Surrogate-model predictions

diamond cubic Si (space group Fd-3m, no. 227), Cr_{i}–O_{i} complex
functional: ML-hybrid DFT (HSE06)
binding energy (isolated defects minus complex) for neutral pair from neutral constituents: 0.55 eV